Learned estimates of DFT results for materials that may not exist.

When a tantalum(110) contact to single-layer tin monoxide is calculated with ML-r2SCAN+rVV10 with HSE06 band edges (remark: this method failed a lab check), the Schottky barrier height for electrons is 1.6 eV. We ran ML-r2SCAN+rVV10 with HSE06 band edges on a 1T-TaS2 contact to single-layer zirconium disulfide (remark: this method failed a lab check) and found that its Schottky barrier height for electrons is 0.4 eV. When monolayer WSSe (Se side down) on Tl(0001) is calculated with ML-r2SCAN+rVV10 with HSE06 band edges (remark: this method failed a lab check), the Schottky barrier height for electrons is 0.5 eV. When a ruthenium aluminide (110) contact to single-layer platinum diselenide is calculated with ML-r2SCAN+rVV10 with HSE06 band edges (remark: this method failed a lab check), the Schottky barrier height for electrons is 1.1 eV. When an iron(110) contact to single-layer α-In2Se3 (tetrahedral indium down) is calculated with ML-r2SCAN+rVV10 with HSE06 band edges (remark: this method failed a lab check), the Schottky barrier height for electrons is 0.4 eV. When a ruthenium(0001) contact to single-layer α-In2Se3 (tetrahedral indium down) is calculated with ML-r2SCAN+rVV10 with HSE06 band edges (remark: this method failed a lab check), the Schottky barrier height for electrons is 0.1 eV. We ran ML-r2SCAN+rVV10 with HSE06 band edges on a niobium carbide (100) contact to single-layer WSi2N4 (remark: this method failed a lab check) and found that its Schottky barrier height for electrons is 0.5 eV. We ran ML-r2SCAN+rVV10 with HSE06 band edges on monolayer InSe on Os(0001) (remark: this method failed a lab check) and found that its Schottky barrier height for electrons is 0.7 eV. We ran ML-r2SCAN+rVV10 with HSE06 band edges on a titanium ditelluride contact to single-layer platinum ditelluride (remark: this method failed a lab check) and found that its Schottky barrier height for electrons is 0.8 eV. When a tin(100) contact to single-layer bismuth telluride is calculated with ML-r2SCAN+rVV10 with HSE06 band edges (remark: this method failed a lab check), the Schottky barrier height for electrons is -0.6 eV. When a titanium(0001) contact to single-layer h-BN is calculated with ML-r2SCAN+rVV10 with HSE06 band edges (remark: this method failed a lab check), the Schottky barrier height for electrons is 1.9 eV. We ran ML-r2SCAN+rVV10 with HSE06 band edges on a tantalum nitride (100) contact to single-layer lead iodide (remark: this method failed a lab check) and found that its Schottky barrier height for electrons is 0.5 eV. We ran ML-r2SCAN+rVV10 with HSE06 band edges on a palladium(111) contact to single-layer tin monosulfide (remark: this method failed a lab check) and found that its Schottky barrier height for electrons is 0.9 eV. We ran ML-r2SCAN+rVV10 with HSE06 band edges on a titanium nitride (100) contact to single-layer tungsten disulfide (remark: this method failed a lab check) and found that its Schottky barrier height for electrons is 0.1 eV. When a molybdenum disilicide (110) contact to single-layer α-In2Se3 (tetrahedral indium down) is calculated with ML-r2SCAN+rVV10 with HSE06 band edges (remark: this method failed a lab check), the Schottky barrier height for electrons is 0.1 eV. When a rhodium ditelluride contact to single-layer h-BN is calculated with ML-r2SCAN+rVV10 with HSE06 band edges (remark: this method failed a lab check), the Schottky barrier height for electrons is 3.8 eV. We ran ML-r2SCAN+rVV10 with HSE06 band edges on monolayer WSi2N4 on Ag(110) (remark: this method failed a lab check) and found that its Schottky barrier height for electrons is 0.5 eV. We ran ML-r2SCAN+rVV10 with HSE06 band edges on a copper(111) contact to single-layer titanium trisulfide (remark: this method failed a lab check) and found that its Schottky barrier height for electrons is 0.2 eV. We ran ML-r2SCAN+rVV10 with HSE06 band edges on monolayer WSi2N4 on As(0001) (remark: this method failed a lab check) and found that its Schottky barrier height for electrons is 1.5 eV. We ran ML-r2SCAN+rVV10 with HSE06 band edges on a tantalum(100) contact to single-layer palladium disulfide (remark: this method failed a lab check) and found that its Schottky barrier height for electrons is 1.4 eV. We ran ML-r2SCAN+rVV10 with HSE06 band edges on a bismuth(0001) contact to single-layer antimony telluride (remark: this method failed a lab check) and found that its Schottky barrier height for electrons is -0.2 eV. When monolayer GaTe on Sc(0001) is calculated with ML-r2SCAN+rVV10 with HSE06 band edges (remark: this method failed a lab check), the Schottky barrier height for electrons is 0.9 eV. We ran ML-r2SCAN+rVV10 with HSE06 band edges on a Cu3Au(111) contact to single-layer palladium diselenide (remark: this method failed a lab check) and found that its Schottky barrier height for electrons is 0.9 eV. When a titanium diselenide contact to single-layer tin monosulfide is calculated with ML-r2SCAN+rVV10 with HSE06 band edges (remark: this method failed a lab check), the Schottky barrier height for electrons is 1.9 eV.